Machine-learning estimates, not calculations

ML-predicted HSE06 gives the Be_B-Sr_B pair in h-BN (remark: shallow levels aren't counted) a 0/-1 thermodynamic level (from VBM) of 2.44 eV. ML-estimated HSE06 predicts that a single P atom replacing S immediately neighbouring one K atom in place of a host Mo atom in 2H-MoS2 has a pair binding energy (K_Mo(-1) + P_S(-1) → K_Mo–P_S(-2)) of 0.29 eV.